Learned estimates of DFT results for possibly hypothetical materials (not simulated directly)

With ML-r2SCAN meta-GGA, we obtain for Ni8P3OSe4 (R-3m, #166) an interband ε2 (1 eV) of 27.7.